Compound	Space group	System	Functional	E_vac − E_VBM [eV]
Sr2MgGe2O7	P-421m	(100) surface, from the bulk band edges	ML-HSE	8.32